Machine-learning estimates, not calculations

hexagonal AgCoO2 (0001)/corundum-type Cr2O3 (0001) junction; ML-r²SCAN+rVV10; work of separation: 1.84 J/m²
tetragonal Y2BiO2 (103)/rhombohedral RbLaS2 (0001) junction; ML-r²SCAN+rVV10 (remark: this method failed a lab check: work of separation); work of separation: 0.2 J/m²
orthorhombic Cr3C2 (101)/Mn5Si3-type Y5Si3 (10-10) junction; ML-r²SCAN+rVV10; work of separation: 3.51 J/m²
cotunnite-type BaH2 (001)/tetragonal SnF4 (001) junction; ML-r²SCAN+rVV10; work of separation: 0.87 J/m²
tetragonal Sn (101)/tetragonal CoSn2 (110) junction; ML-r²SCAN+rVV10; work of separation: 1.6 J/m²
trigonal CaMg2N2 (0001)/tetragonal CuBSe2 (110) junction; ML-r²SCAN+rVV10; work of separation: 0.53 J/m²
Fm-3m LaSe(100) on P63/mmc C(0001); ML-r²SCAN+rVV10; work of separation: 0.52 J/m²
P42/mnm MgTa2O6(101) on R-3c Ga2O3(10-11); ML-r²SCAN+rVV10; work of separation: 1.22 J/m²
β-Co (111)/chalcopyrite AgAlTe2 (101) junction; ML-r²SCAN+rVV10 (remark: this method failed a lab check: work of separation); work of separation: 1.65 J/m²
cubic FeCo (110)/rhombohedral RbSmSe2 (10-14) junction; ML-r²SCAN+rVV10 (remark: this method failed a lab check: work of separation); work of separation: 1.38 J/m²
cubic BaMoO3 (100)/orthorhombic Sr3As4 (110) junction; ML-r²SCAN+rVV10 (remark: this method failed a lab check: work of separation); work of separation: 1.44 J/m²
P6/mmm YGa2(10-11) on P63/mmc MoS2(0001); ML-r²SCAN+rVV10 (remark: this method failed a lab check: work of separation); work of separation: 0.6 J/m²
bct In (110)/hexagonal Zn (0001) junction; ML-r²SCAN+rVV10; work of separation: 0.97 J/m²
cubic LaS (100)/hexagonal Tc (0001) junction; ML-r²SCAN+rVV10; work of separation: 2.1 J/m²
SiO2 (101) (I-42d)/trigonal SrMg2Bi2 (10-11) junction; ML-r²SCAN+rVV10; work of separation: 1.7 J/m²
orthorhombic VB (010)/orthorhombic Cu2ZnSiS4 (010) junction; ML-r²SCAN+rVV10 (remark: this method failed a lab check: work of separation); work of separation: 2.02 J/m²
Pnma Ru2Si(100) on R-3m Ge4As2Te7(0001); ML-r²SCAN+rVV10 (remark: this method failed a lab check: work of separation); work of separation: 2.61 J/m²
bcc Cs (100)/tetragonal CdGeAs2 (101) junction; ML-r²SCAN+rVV10 (remark: this method failed a lab check: work of separation); work of separation: 0.95 J/m²
NiAl (110) deposited on BaWO4 (101); ML-r²SCAN+rVV10 (remark: this method failed a lab check: a work of adhesion's change between two substrates); work of separation: 0.47 J/m²
cubic Mo3Ge (110)/orthorhombic Si2CN4 (100) junction; ML-r²SCAN+rVV10 (remark: this method failed a lab check: work of separation); work of separation: 2.38 J/m²
FeB-type ZrGe (010)/cubic CoSi (100) junction; ML-r²SCAN+rVV10; work of separation: 2.95 J/m²
Pm-3m HoRh(110) on P3121 GaPO4(0001); ML-r²SCAN+rVV10 (remark: this method failed a lab check: work of separation); work of separation: 2.86 J/m²
L12 VRh3 (111)/trigonal Ti3O (10-10) junction; ML-r²SCAN+rVV10; work of separation: 4.41 J/m²
orthorhombic AgCuS (010)/tetragonal CuInSe2 (110) junction; ML-r²SCAN+rVV10; work of separation: 0.44 J/m²